Cr2O(SO4) in C2/m by ML-r2SCAN → effective mass of holes 8 m_0
HfBe₃CdHgSe₇ in C2/c by ML-r2SCAN+rVV10 → effective mass of holes 0.7 m_0